Neural-network predictions for materials that may not exist (not first-principles results):

Cr2Br3Cl3 in P4/mnc; ML-r²SCAN with spin–orbit coupling; coefficient α of the linear-in-k spin splitting in the conduction band: 0.0000 eV Å
P4H8K2O8 in P-1; ML-r²SCAN+rVV10; phonon free energy Fph(600 K): 53 meV per atom
SrPrAgTe2S in P-3; ML-r²SCAN with spin–orbit coupling; valence-band spin splitting: 0.00 meV
Zr3Pd7Si4 in C2/m; ML-r2SCAN; single-crystal elastic constant C13: 129 GPa
MnTi4Te8 in C2/m; ML-r2SCAN; Debye temp.: 236 K
Sc3VAl8 in R3m; ML-r2SCAN (remark: probably metallic, and in good metals electrons carry most of the heat); minimum lattice thermal conductivity: 1.54 W/(m·K)
NiAl2O4 in P4122; ML-r²SCAN+U and PBEsol+U; maximum e33 over all directions: 0.00 C/m²
La9In2Sn in P4/mmm; ML-r2SCAN; negative of the ratio of the real to the imaginary part of the permittivity at 633 nm: 0.54
K3Ag2FeF9 in C2/m; ML-r²SCAN+U; Drude plasma energy (maximum over directions): 1.21 eV
Y3Ni2Be2Si4 in Immm; ML-r2SCAN; square root of the mean-square Fermi velocity: 4.18 ×10⁵ m/s
Zr5Mo2 in R-3m; ML-r2SCAN; volume per atom: 20.8 Å3/atom
Mg6Ta5Co in P2/m; ML-r2SCAN; hyperbolic bandwidth: 0.000 eV
Y2GeSi in Amm2; ML-r2SCAN; single-crystal elastic constant C33: 192 GPa
Ag3Au4Ga2 in C2/m; ML-r2SCAN; single-crystal elastic constant C66: 28.7 GPa
Ca6In3Ga3Te5O10 in P21; ML-r2SCAN; estimated smallest same-k valence-to-conduction gap with SOC: 1.80 eV
Li2SrPtO4 in P3121, at 300 K; ML-r2SCAN; phonon frequency below which 90% of the heat is carried: 131 1/cm